Estimates for ideal, clean interfaces

P-6m2 WC(10-10) on R-3m MgAl2Se4(0001); ML-predicted r2SCAN+rVV10 (remark: this method failed a lab check: work of separation); interface separation energy: 0.5 J/m2
monoclinic Nb2Se(100)/L12 ScRh3(110); ML-predicted r2SCAN+rVV10; interface separation energy: 3.27 J/m2
orthorhombic Cu2GeTe3(010)/cubic YZn(111); ML-predicted r2SCAN+rVV10; interface separation energy: 2.45 J/m2
P63/mmc Pt2Si3(0001) on Pnma SrY2O4(100); ML-predicted r2SCAN+rVV10 (remark: this method failed a lab check: work of separation); interface separation energy: 1.3 J/m2
P42/mnm IrO2(110) on Fm-3m NdSe(100); ML-predicted r2SCAN+rVV10; interface separation energy: 3.1 J/m2
Fm-3m Co(100) on P4/mbm Ta3B2(110); ML-predicted r2SCAN+rVV10; interface separation energy: 4.66 J/m2
Pa-3 PdAs2(111) on P-3m1 BaMg2Bi2(0001); ML-predicted r2SCAN+rVV10 (remark: this method failed a lab check: work of separation); interface separation energy: 1.41 J/m2
tetragonal V8N(110)/cubic LaP(100); ML-predicted r2SCAN+rVV10 (remark: this method failed a lab check: work of separation); interface separation energy: 2.8 J/m2
B2 VTc(111)/hexagonal Ru(0001); ML-predicted r2SCAN+rVV10; interface separation energy: 5.16 J/m2
Bi2O3(010) covered by Mg(0001); ML-predicted r2SCAN+rVV10 (remark: this method failed a lab check: a work of adhesion's change between two substrates); work of interfacial separation per unit area: 0.68 J/m2
Ni(001) on Ta2Si(112) (CuAl2 structure); ML-predicted r2SCAN+rVV10 (remark: this method has passed no lab check, and failed one on pairs that react); work of interfacial separation per unit area: 4.79 J/m2
cubic BaNbO3(100)/cubic BaO(100); ML-predicted r2SCAN+rVV10 (remark: this method failed a lab check: work of separation); interface separation energy: 2.77 J/m2
P4132 Mo3Al2C(110) on Pnma Sr3SiO(001); ML-predicted r2SCAN+rVV10 (remark: this method failed a lab check: work of separation); interface separation energy: 1.98 J/m2
Sc(0001) on LaScO3(001) (orthorhombic perovskite structure); ML-predicted r2SCAN+rVV10 (remark: this method failed a lab check: a work of adhesion's change between two substrates); work of interfacial separation per unit area: 2.15 J/m2
orthorhombic SrRuO3(010)/orthorhombic RuB2(001); ML-predicted r2SCAN+rVV10; interface separation energy: 2.7 J/m2
orthorhombic Nb2B3(010)/cubic BaMoO3(100); ML-predicted r2SCAN+rVV10; interface separation energy: 3.1 J/m2